Task: estimate the ML-r2SCAN result for FeSc₃As₂ in Pnma.
Answer: plasma frequency 1.33 eV